Machine-learning estimates, not calculations

According to ML-predicted r2SCAN+rVV10, cubic Pd13Te3(111) with a bcc W(111) overlayer has a work of separation W_sep of 5.13 J/m2.
At the ML-predicted r2SCAN+rVV10 level, P-6m2 ZrTe(10-11) on P-6m2 TaN(11-20) shows a work of separation W_sep of 3.75 J/m2.
At the ML-predicted r2SCAN+rVV10 level, cubic LaAlO3(110) with a cubic Sc4C3(110) overlayer shows a work of separation W_sep of 1.76 J/m2.
According to ML-predicted r2SCAN+rVV10, Pmn21 Cu2HgSiSe4(110) on I41/amd TbAsO4(110) has a work of separation W_sep of 0.47 J/m2.
According to ML-predicted r2SCAN+rVV10, trigonal Ho2O2Se(01-11) with a tetragonal Ta2Ni(101) overlayer (remark: this method failed a lab check: work of separation) has a work of separation W_sep of 2.19 J/m2.
According to ML-predicted r2SCAN+rVV10, Cmcm CaTi2O4(001) on Pnnm RuSb2(101) (remark: this method failed a lab check: work of separation) has a work of separation W_sep of 1.68 J/m2.
According to ML-predicted r2SCAN+rVV10, tetragonal Nb5Si3(110) with an orthorhombic W2C(010) overlayer has a work of separation W_sep of 5.86 J/m2.
According to ML-predicted r2SCAN+rVV10, orthorhombic Hf3AlN(010) with a hexagonal TaB2(10-12) overlayer has a work of separation W_sep of 4.47 J/m2.